Properties predicted by machine learning for possibly hypothetical materials:

* In4AsO2 [Cmcm], (012) surface: ML-DFT (r2SCAN) vacuum work function 4.2 eV